CsZnF₃ (cesium zinc trifluoride) (R3̄m), (0001)-oriented surface by ML-r2SCAN+U => azimuthally averaged tensile surface stress 0.20 N/m
CaHfSiO₅ (C2/c), at 300 K by ML-DFT-r2SCAN => phonon thermal diffusivity 0.97 mm²/s
KSrLaH₆ (P3) by ML-DFT-r2SCAN => energy separation between the two highest valence bands 0.082 eV
MgTiF₆ (magnesium hexafluorotitanate) (R3̄) by ML-r2SCAN+U shifted to the HSE06 gap => Δn(λ → ∞) 0.0028
Ba₈P₃NCl₄ (R3̄m) by ML-DFT-HSE06 => estimated band gap with SOC 1.65 eV
Co(0001)/ThO₂(110) (fluorite structure) stack by ML-r2SCAN+rVV10 (remark: this method failed a lab check) => work of adhesion (capped at twice the metal surface energy) 1.21 J/m2
VCoO2F2 (P21/m), at 300 K by ML-r2SCAN+U+rVV10 => phonon thermal diffusivity 2.49 mm²/s
Mg2Ag2Te4SeO15 (Cc) by ML-DFT-r2SCAN => vibrational Helmholtz free energy at 50 K 63.6 meV/atom
InTaFeRu (P4mm) by ML-DFT-r2SCAN => ε″ (interband, 3 eV) 23.8
Cs₂AgVCl₆ (P2₁/c) by ML-r2SCAN+U+rVV10 => atomic volume 27.5 Å³/atom
monoclinic double perovskite La₂MgHfO₆ by ML-DD-r2SCANH with spin-orbit coupling => Eg^dir − Eg (DD-r2SCANH) 0.018 eV
Ba₃Dy₂Ag₂O₅Te₂ (Cmcm) by ML-r2SCAN + SOC => spin-splitting energy ΔE (VB) 0.00 meV